{"compound": "ZrS2(0001)/TlErS2(0001) interface", "method": "ML-r²SCAN+rVV10 with HSE06 band edges", "remark": "4f levels left out", "valence band offset of the film with respect to the substrate [eV]": -1.56}
{"compound": "Ba5In5CuAgPd6", "space_group": "#38", "method": "ML-r2SCAN", "estimated band gap E_g [eV]": 0.00}
{"compound": "Ca3Ti3Ge7O23", "space_group": "#115", "method": "ML-DD-r²SCANH with spin-orbit coupling", "estimated band gap E_g [eV]": 6.15}
{"compound": "SnCa(F2)2", "space_group": "#12", "method": "ML-r²SCAN+rVV10", "estimated band gap E_g [eV]": 3.70}
{"compound": "LiMgCdInTe4", "space_group": "#82", "method": "ML-r²SCAN+rVV10", "compression modulus [GPa]": 33.8}
{"compound": "amorphous SiO2/HfO2 stack with an oxide layer whose cations are 75% yttrium and 25% germanium", "method": "ML-r2SCAN", "remark": "a learned potential made the glass; this method failed a lab check; the HfO2 is largely crystalline", "V_th shift [V]": -0.306}
{"compound": "rhombohedral GeTe(11-20) on top of Sc2O3(100)", "method": "ML-r²SCAN+rVV10", "remark": "this method failed a lab check", "ideal work of separation (W_sep) [J/m^2]": 0.99}
{"compound": "Ba3LaRuO6", "space_group": "#167", "method": "ML-r²SCAN+rVV10", "estimated band gap E_g [eV]": 0.43}